- Y2Al3In3Au4 [Amm2]: ML-r2SCAN estimated band gap Eg 0.00 eV
- Ba2ScO3Br [P4/nmm]: ML-r2SCAN+D4 estimated band gap Eg 4.12 eV
- SnAs3 [C2]: ML-r2SCAN estimated band gap Eg 0.00 eV
- SrAl3Si2Sn4Ru [P4mm]: ML-r2SCAN estimated band gap Eg 0.00 eV
- Sc3FeRu8 [R-3m]: ML-r2SCAN estimated band gap Eg 0.00 eV
- Ag2CuTaS4 [P-42m]: ML-r2SCAN estimated band gap Eg 1.98 eV
- NH4CoBr3 [P-1]: ML-r2SCAN+U+rVV10 estimated band gap Eg 2.82 eV
- (C6H16O3N2)Cl2·H2O [P1]: ML-r2SCAN+rVV10 estimated band gap Eg 5.45 eV
- C31H16BF13O2 [P1]: ML-r2SCAN+rVV10 estimated band gap Eg 2.50 eV
- ZnInSiAs3 [R-3m]: ML-r2SCAN+rVV10 estimated band gap Eg 0.00 eV
- C15H14BrAgN3O2 [P-1]: ML-r2SCAN+rVV10 estimated band gap Eg 2.16 eV
- Mo8Cr [I4/mmm]: ML-r2SCAN estimated band gap Eg 0.00 eV
- Y4Ag3SnIr10 [C2/m]: ML-r2SCAN estimated band gap Eg 0.00 eV
- Nb2SbSe4 [C2/m]: ML-r2SCAN estimated band gap Eg 0.00 eV
- NaLiBaMgAs2 [Pmc21]: ML-r2SCAN estimated band gap Eg 1.31 eV
- Ba2PtCu3Pd4 [P-4m2]: ML-r2SCAN+rVV10 estimated band gap Eg 0.00 eV